Predictions of a model fitted to DFT (not simulated directly).

## Li3Co3Ti6O16 (space group P21)
ML-DFT (r2SCAN) results
bulk modulus: 141 GPa

## Ba3Mg2Al7 (space group R-3m)
ML-DFT (r2SCAN) results
bulk modulus: 46 GPa

## ZnAlPS (space group P3m1)
ML-DFT (r2SCAN) results
bulk modulus: 83 GPa

## ScP3O9 (space group Cc)
ML-r²SCAN+U results
bulk modulus: 51 GPa